Keep in mind that the ML-estimated average volume per atom of AuCuS3Th is 21.7 Å³.